Machine-learning estimates, not calculations

According to estimated HSE06, Au_{i} diffusion in Y2O3 [Ia-3] (bixbyite, triply positive) has a migration barrier of 1.51 eV.

At the ML-predicted HSE06 level, substitutional Ag next to the Cr interstitial in diamond cubic Si [Fd-3m] (remark: shallow levels aren't counted) shows an ε(1+/0) − Ev of 0.41 eV.

According to surrogate HSE06, Te on O's site next to interstitial Li in α-quartz SiO2 [P3221] (remark: shallow levels aren't counted) has an Ec − ε(1+/1-) of 1.73 eV.

According to ML-predicted HSE06, an O antisite on the Hf site next to the N interstitial in ordered Hf0.5Zr0.5O2 [Pc] (ordered mixed crystal) (remark: shallow levels aren't counted) has an ε(3-/4-) − Ev of 4.51 eV.

At the estimated r2SCAN level, S_{i} diffusion in GaP [F-43m] (zinc-blende, doubly positive) shows a migration barrier of 1.43 eV.

At the ML-estimated HSE06 level, Si incorporated on the Zn sublattice next to Ta incorporated on the In sublattice in InGaZnO4 [P2/m] (ordered mixed crystal) shows a pairing energy for Fermi level in the middle of the gap (positive means attraction) of -0.92 eV.

At the surrogate HSE06 level, a monovacancy next to the N interstitial in diamond-cubic Ge [Fd-3m] shows a pairing energy for Fermi level at the valence band maximum (positive means attraction) of 2.08 eV.

At the ML-estimated r2SCAN level, Be_{i} diffusion in BN [F-43m] (zinc-blende, doubly positive) shows a migration barrier of 1.69 eV.

According to surrogate HSE06, N incorporated on the F sublattice next to the O interstitial in fluorite CaF2 has a pairing energy for N_{F}[3+] + O_{i}[1+] -> (N_{F}–O_{i})[4+] (positive means attraction) of 0.75 eV.

According to ML-HSE06, Ga on Si's site next to Ta on Si's site in ZrSiO4 [I41/amd] (remark: shallow levels aren't counted) has an ε(1-/2-) − Ev of 5.82 eV.

According to ML-estimated HSE06, Ga_{i} diffusion in ZnO [P63mc] (wurtzite, singly positive) has a migration barrier of 0.72 eV.

According to ML-HSE06, Sr incorporated on the Sn sublattice next to a Sn vacancy defect in α-SnO has a pairing energy for neutral pair from neutral constituents (positive means attraction) of 0.58 eV.